According to ML-r²SCAN+rVV10, a (001)-oriented surface of AgPdBaSb2 (space group P4/nmm) has a vacuum work function of 4.24 eV. At the ML-DFT-r2SCAN level, a (20-1)-oriented surface of Pt6CoMo (space group C2/m) shows a vacuum work function of 5.10 eV. According to ML-r²SCAN+rVV10, a (02-21)-oriented surface of Hf7Ti (space group R-3m) has a vacuum work function of 3.70 eV. According to ML-DFT-r2SCAN, a (100)-oriented surface of Rh4In5P4 (space group I4/m) has a vacuum work function of 4.39 eV.